Estimates, from a fitted model

For each compound: ML-estimated refractive index; ML-estimated band gap [eV]; ML-estimated thermal conductivity [W m⁻¹ K⁻¹]; ML-estimated volume per atom V₀ [Å³ per atom]
Cs2Ga2Pt3O10: 2.14, 2.12, 3.72, 15.73
ZnSc₂S₂O₁₄H₁₂: 1.60, 6.00, 1.44, 9.69
Mg3Cr2C6N8: 1.84, 3.22, 4.22, 14.39
MgSr₄Si₃O₁₁: 1.69, 7.09, 2.02, 13.61
Ca₀.₇₇Co₀.₂₃O: 1.93, 3.15, 5.2, 12.97
LiYW₂S₈: 2.73, 1.84, 1.82, 22.1
LaAl₃In₄O₁₂: 1.98, 4.22, 3.27, 11.45
CuH₄Br₂O₂: 1.82, 2.64, 2.13, 13.76
Tl₂Sn₀.₉₆V₀.₀₄Cl₆: 1.91, 3.23, 0.62, 27.7
Sr2AlFeO5 (Ima2): 1.97, 2.35, 4.73, 13.11
Se₀.₉₄S₀.₀₆: 2.95, 1.91, 1.05, 27.5
AuCsC₂N₂: 1.67, 3.81, 1.42, 25.8
Sr₂HN: 2.36, 1.88, 2.72, 19.74
Ni₀.₃₅Sr₀.₃₃Ba₀.₂₅₆Ca₀.₀₆₄F₂: 1.49, 5.30, 1.71, 14.10
Zn₀.₉₅Hg₀.₀₅Se: 2.50, 2.28, 4.89, 22.9
N₂H₈ZrCl₆: 1.70, 4.61, 1.29, 15.16
InNaF₄: 1.42, 7.42, 2.92, 12.60
Ba₀.₈₇₂Ca₀.₉₈₃Sr₀.₁₄₇Na₀.₆C₁.₄O₆: 1.66, 5.72, 1.38, 13.44
Cr₃Mg₂Na₂O₁₂ (No. 198): 1.89, 2.40, 3.15, 13.17
BaP2Co3H2O10: 1.75, 3.65, 2.48, 11.39
Eu₂BaO₄: 2.07, 3.62, 2.71, 16.28
Cs2Co2P3O12: 1.73, 2.44, 2.16, 15.04
PtRb₂C₂F₁₄: 1.43, 3.65, 0.90, 14.70
SrLi2Lu2Ru2O9: 2.39, 1.12, 2.27, 11.70